Predictions of a model fitted to DFT for possibly hypothetical materials.

Crystal, Symmetry, Method, Spectral reflectance R(λ) at 550 nm [%]
Au2InGeTe4, "I-4, #82", ML-r2SCAN+rVV10, 34.6
Co8Be, "I4/mmm, #139", ML-DFT-r2SCAN, 63.0
MnPd15Sn4, P4/mmm, ML-DFT-r2SCAN, 64.5
Ba2CaPt7Al2, "R-3m, #166", ML-DFT-r2SCAN, 55.0
Y6CuZn2, "P42/mnm, #136", ML-DFT-r2SCAN, 51.7
YTa2Ru3, "P4/mmm, #123", ML-DFT-r2SCAN, 52.4
YRhIn4Ga, "P4/mmm, #123", ML-DFT-r2SCAN, 60.5
Ga6B2Pt9Rh6, "P21/m, #11", ML-DFT-r2SCAN, 56.6
Mn9NbCo2Se11, I-4m2, ML-DFT-r2SCAN, 28.5
SnPdPtO, "P1, #1", ML-DFT-r2SCAN, 45.5
CaSeMg10, "Pmmm, #47", ML-DFT-r2SCAN, 76.9
Ge2CaMg, "I-42m, #121", ML-DFT-r2SCAN, 43.8
Mo2Ga, "P-3m1, #164", ML-DFT-r2SCAN, 53.3
Y6Ta4Te2AuS15, "C2/m, #12", ML-r2SCAN+rVV10, 28.7
Zn3Cu14Os2, "C2/m, #12", ML-DFT-r2SCAN, 65.2
Sc2PbSb3, "I4/mmm, #139", ML-r2SCAN+rVV10, 54.9